Every entry in this file is a machine-learned estimate of what the listed functional would return, not a calculated or measured result. Some random noise has been added.

Result for S on the Si sublattice where ZrGe2 meets SiGe(110) (remark: an idealized interface), ML-r2SCAN level, segregation energy (best interface site versus semiconductor bulk, negative values favour pile-up): -2.00 eV.
When a single C interstitial at an interface site in the Zr3Cu4Si2 (relaxed from COD 1539121)/Si(110) stack (remark: an idealized interface) is treated with ML-r2SCAN, the interfacial segregation energy is about -2.58 eV.
For the N-on-Si substitution at the plane of contact between Rh and Si(001) (remark: an idealized interface), the bulk-to-interface segregation energy expected from ML-r2SCAN is -2.5 eV.
Applied to the Cu_i defect at the SiGe(001) face beneath a layer of TiNi2Ga (remark: an idealized interface), ML-r2SCAN gives the segregation energy (minimum dopant energy over interface sites minus its energy within the semiconductor) as about -1.5 eV.
Within the ML-r2SCAN approximation, the interface segregation energy for interstitial Li where Nb3Sn (relaxed from COD 1523423) meets Si(001) (remark: an idealized interface) takes the value about -1.1 eV.
The short answer is that the ML-HSE06 association energy (energy released on pairing) for neutral defects for a substitutional P impurity at the O site adjacent to a W interstitial in tetragonal SrTiO₃ (I4/mcm) is 3.59 eV.
Evaluating the total association energy (energy released when the vacancy and all dopants come together, all species neutral) for a vacancy decorated with three C on adjacent substitutional sites in Ge with ML-HSE06 gives about 0.1 eV.
[ML-r2SCAN] The best-site segregation energy for an interstitial vanadium atom at the plane of contact between Hf and Si(110) (remark: an idealized interface) is -2.6 eV.
For a defect pair of Ba substituting for W and a Pt interstitial defect in 2H-tungsten(IV) selenide (P6₃/mmc, No. 194), the ML-HSE06 binding energy (positive if they attract) (between neutral defects) is 2.1 eV.
The relaxed separation energy per unit area obtained with ML-r2SCAN+rVV10 for Ta(110) on tetragonal zirconia-structured ZrO2(001) with a sheet density of 3.9e14 Cl atoms per cm² trapped beneath the film (remark: this method failed a lab check: a work of adhesion's change between two substrates) is about 0.6 J m-2.
